compound	space group	functional	ratio of absorption cross-section to particle volume for a small sphere suspended in water at wavelengths of 400 to 700 nm [μm²/μm³]
hexagonal Ge5 Pd3 Pt1 Sn1	P-62m, #189	ML-DFT-r2SCAN	12.9
TiP5Ga2	P-4m2	ML-DFT-r2SCAN	9.00